Surrogate-model predictions

| Crystal | Space group | System | Theory | Remark | Result |
|---|---|---|---|---|---|
| monoclinic HfO2 | - | substitutional Sn on the Hf site adjacent to a single Ag atom replacing Hf | ML-predicted HSE06 | - | charge-neutral pair binding energy 0.2 eV |
| ordered crystalline InGaZnO₄ | P2/m | diffusion of interstitial vanadium, charge state +3 | ML-predicted HSE | - | migration barrier 1.11 eV |
| 4H-SiC | P63mc | Be on Si's site next to vanadium (V, which isn't a vacancy) on Si's site | ML-estimated HSE06 | shallow levels aren't counted | ε(0/-) − E<sub>v</sub> 0.65 eV |
| monoclinic ZrO2 | P21/c | C at an O site paired with a Se atom occupying an O site | estimated HSE06 | - | fixed-charge binding energy (q = +4) 0.99 eV |
| zinc-blende GaAs | - | Al on Ga's site next to Ga on As's site | ML-predicted HSE06 | shallow levels aren't counted | transition level above valence band (0/-1) 0.57 eV |
| θ-Al2O3 | - | 1NN complex of C at an interstitial site with Fe on the Al sublattice | ML-estimated HSE06 | shallow levels aren't counted | ε(+1/0) above the valence band maximum 2.93 eV |
| wurtzite BeO | - | Re_Be-H_i complex | ML-estimated HSE06 | - | complex binding energy, Re_Be(+3) + H_i(+1) → Re_Be–H_i(+4) -2.27 eV |
| hexagonal BN | - | As_N-Ga_N complex | ML-estimated HSE06 | - | charge-conserving binding energy for As_N(0) + Ga_N(+1) → As_N–Ga_N(+1) 1.1 eV |
| bulk 2H-MoS2 | - | Re on Mo's site next to interstitial O | estimated HSE06 | - | binding energy for Re_Mo(+1) + O_i(0) → Re_Mo–O_i(+1) 0.06 eV |
| Si | - | W_Si–V_Si pair in charge state -1, diamond-cubic | ML-predicted HSE06 | - | migration barrier 1.96 eV |
| fluorite CaF2 | - | Be_Ca-Cl_F pair | ML-HSE06 | - | binding energy (positive if they attract) (Fermi level at the conduction band's bottom) 1.3 eV |
| α-quartz SiO2 | - | first-neighbour pair formed by Al on the Si sublattice and the Si vacancy | ML-HSE06 | shallow levels aren't counted | -3/-4 ionization level above the VBM 6.11 eV |
| germanium | - | C on Ge's site next to interstitial Co | estimated HSE06 | - | reaction energy gain for C_Ge(0) + Co_i(+1) → C_Ge–Co_i(+1) -0.01 eV |
| ZnO | P63mc | N interstitial, q = +3, wurtzite | surrogate r2SCAN | - | kinetic barrier to long-range diffusion 1.37 eV |
| In0.5Ga0.5As, with In and Ga in alternate (001) planes (the real alloy is mostly random) | - | Mg_In-Ti_Ga complex | ML-estimated HSE06 | - | binding energy when E_F lies at the valence band's top 0.26 eV |
| Si2N2O | Cmc21 | migration of interstitial C, orthorhombic, charge 0 | surrogate r2SCAN | - | rate-limiting migration barrier 1.93 eV |